| compound | symmetry | case | method | result |
|---|---|---|---|---|
| Na2AlO2 | R-3m | - | ML-r²SCAN | crystallographic density D_x 2.23 g cm⁻³ |
| Sb6Te3As2S3 | Pccn | - | ML-r²SCAN+rVV10 | density of states effective mass for electrons 0.49 m_0 |
| Mg6Tc2Ga | Immm | - | ML-r²SCAN | reflectivity (550 nm) 57.6 % |
| BaTiSO6 | P312 | - | ML-r²SCAN | m_e*[001] 3.8 m_0 |
| MnNiScO4 | C2/c | - | ML-r²SCAN+U | T_D 573 K |
| V11Al | Immm | - | ML-r²SCAN | elastic modulus c33 210 GPa |
| HfIr2Al3 | I41/amd | - | ML-r²SCAN | energy width ΔE of the hyperbolic window 0.000 eV |
| BaAu2SiSe3O | P1 | - | ML-r²SCAN+rVV10 shifted to the HSE06 gap | birefringence value (Δn) at λ = 589 nm 0.34 |
| Zr6ZnSn2 | P-62m | - | ML-r²SCAN | reflectivity (650 nm) 54.7 % |
| Sr3Cd3Si4O14 | P1 | - | ML-HSE | below-gap reflectance 0.071 |
| NiSiSe3 | Cm | T = 300 K | ML-r²SCAN+rVV10 | lattice thermal conductivity along [001] 1.36 W m⁻¹ K⁻¹ |
| CTeO4 | P21/c | - | ML-r²SCAN | electron Fröhlich coupling constant 3.64 |
| ZrV | Pmmn | - | ML-r²SCAN | Poisson's coefficient ν 0.325 |
| NdPt4C | P6/mmm | - | ML-r²SCAN | inverse volume compressibility 205 GPa |
| Ni3Co2In | P4/mmm | - | ML-r²SCAN | T_D 403 K |
| Ca5Cu2Pt | I4/mcm | - | ML-r²SCAN | imaginary dielectric function ε_2 (interband only) at 3 eV 4.36 |
| YPd12Sn3 | P4/mmm | - | ML-r²SCAN | crystallographic density D_x 11.0 g cm⁻³ |
| Lu2Nb | I4/mcm | - | ML-r²SCAN | Young modulus 75 GPa |
| Co2SbTe2As | Pmc21 | - | ML-r²SCAN+rVV10 | E_coh per atom 3.59 eV atom⁻¹ |
| CsEuO2 | P63/mmc | (0001) surface | ML-r²SCAN | estimated band gap at the surface 0.40 eV |
| Rh4PtGa5 | P4/mmm | - | ML-r²SCAN | V/N 13.8 Å3/atom |
| Sr2NiRhAs4 | Amm2 | - | ML-r²SCAN | K/μ 2.36 |
| LaRu4Au2 | I4/mmm | - | ML-r²SCAN | T_D 257 K |
| CaIn3Si | I4mm | - | ML-r²SCAN | volume-normalised absorption cross-section of a small spherical particle in water over 400–700 nm 9.6 μm²/μm³ |
| Ca16TeSe7S8 | R-3m | - | ML-r²SCAN+rVV10 | hole eff. mass (c direction) 1.55 m_0 |
| Ni7PdGe8 | P-1 | - | ML-r²SCAN | electronic density of states at the Fermi level N(E_F) 0.297 per eV per atom |
| SrYRh2Au4 | P1 | - | ML-r²SCAN | net magnetic moment μ 0.001 μB/atom |
| Hf5Ga | P-62m | - | ML-r²SCAN | g(E_F) 0.670 per eV per atom |
| In4Au9Ga13 | P-6m2 | - | ML-r²SCAN | volume-normalised absorption cross-section of a small spherical particle in water over 700–1350 nm 2.27 μm²/μm³ |
| Ce7Si2IrPt29S7 | Pm | - | ML-r²SCAN | unscreened Drude plasma energy 1.85 eV |
| SrCaLa4Mg2Ir2 | P2/m | - | ML-r²SCAN | imaginary dielectric function ε_2 (interband only) at 0.5 eV 72 |
| ScNMn2 | P21/m | - | ML-r²SCAN | unscreened Drude plasma energy 2.46 eV |